Surrogate-model predictions

fcc Cu (100) grown on trirutile Bi2MgO6 (100) by ML-r2SCAN+rVV10 (remark: this method failed a lab check: work of separation) → ideal work of separation 3.05 J/m^2
P-3m1 HfTe2(0001) on Im-3m Nb(100) by ML-r2SCAN+rVV10 → ideal work of separation 1.79 J/m^2
monoclinic HfTe3 (001) grown on L12 VRh3 (100) by ML-r2SCAN+rVV10 → ideal work of separation 2.23 J/m^2
Fm-3m VH2(111) on I4/mmm RbAgO(101) by ML-r2SCAN+rVV10 (remark: this method failed a lab check: work of separation) → ideal work of separation 0.31 J/m^2
rhombohedral B13C2 (0001) grown on fcc Rh (111) by ML-r2SCAN+rVV10 → ideal work of separation 5.19 J/m^2
C15 ScNi2 (110) grown on orthorhombic Ag2SeO4 (011) by ML-r2SCAN+rVV10 (remark: this method failed a lab check: work of separation) → ideal work of separation 3.17 J/m^2
orthorhombic Sr2SnS4 (100) grown on cuprite Cu2O (110) by ML-r2SCAN+rVV10 → ideal work of separation 1.15 J/m^2
P63/mmc Cr2AlC(10-10) on I-43d Th3P4(110) by ML-r2SCAN+rVV10 (remark: this method failed a lab check: work of separation) → ideal work of separation 1.75 J/m^2
hexagonal Ti2InN (10-10) grown on cubic SnTe (100) by ML-r2SCAN+rVV10 (remark: this method failed a lab check: work of separation) → ideal work of separation 0.75 J/m^2
WC-type MoP (10-10) grown on orthorhombic InOF (011) by ML-r2SCAN+rVV10 (remark: this method failed a lab check: work of separation) → ideal work of separation 0.92 J/m^2
cubic Rb2PtCl6 (110) grown on rock-salt TmN (100) by ML-r2SCAN+rVV10 → ideal work of separation 0.47 J/m^2
fluorite-type PtIn2 (111) grown on α-BaCu2S2 (001) by ML-r2SCAN+rVV10 (remark: this method failed a lab check: work of separation) → ideal work of separation 1.49 J/m^2
I4/m Nb5Se4(110) on P63/mmc Ru(10-10) by ML-r2SCAN+rVV10 → ideal work of separation 2.76 J/m^2
Cu(111) on Na2O(111) (antifluorite structure) by ML-r2SCAN+rVV10 (remark: this method failed a lab check: a work of adhesion's change between two substrates) → ideal work of separation 0.6 J/m^2
α-V2C (110) grown on antiperovskite Ti3InN (110) by ML-r2SCAN+rVV10 → ideal work of separation 5.3 J/m^2
orthorhombic BaAu2P4 (001) grown on antifluorite Mg2Si (110) by ML-r2SCAN+rVV10 → ideal work of separation 1.57 J/m^2